compound & symmetry & case & theory & electron work function [eV] \\
\hline
W$_{4}$Tc & I4/mmm & (112)-oriented surface & ML-GGA-PBEsol & 4.46 \\